Machine-learning estimates, not calculations

At the surrogate HSE06 level, Li on Hf's site next to interstitial O in monoclinic HfO2 (P21/c) (remark: shallow levels aren't counted) shows a transition level above valence band (-3/-5) of 3.23 eV.